{"compound": "a-ZrO2 covered by W3Pb", "method": "ML-r²SCAN", "remark": "a learned potential made the glass; this method failed a lab check", "effective work function (EWF) [eV]": 4.31}
{"compound": "NaAc2NbO6", "space_group": "P21/c", "method": "ML-r²SCAN+U+rVV10", "predicted energy band gap [eV]": 4.12}